Typical value at room temperature, ML-estimated total thermal conductivity of CaCeCu5Bi13: 0.026 W/(cm K)
> what's the room-temperature ML-estimated thermal conductivity of Yb1.84Eu0.16Ge2O7?
0.0466 W/(cm K)
A: NbTe5 (space group Cmcm) has an ML-estimated thermal conductivity of 0.404 W/(cm K).
Summary
Cs9ScTe6
ML-estimated thermal conductivity: 0.47 W/(m K)
Sr(HO)2 features an ML-estimated thermal conductivity of 5.6 W/m·K.
Bear in mind that Fm-3m Cd0.65Cu0.35O has an ML-estimated total thermal conductivity of 15 W/(m K).
At room temperature the ML-estimated thermal conductivity λ of Rb3Au2I6Cl3 is approximately 0.432 W/m·K.
Importantly, the ML-estimated room-temperature thermal conductivity of CeScS3 is 2.6 W/(m K).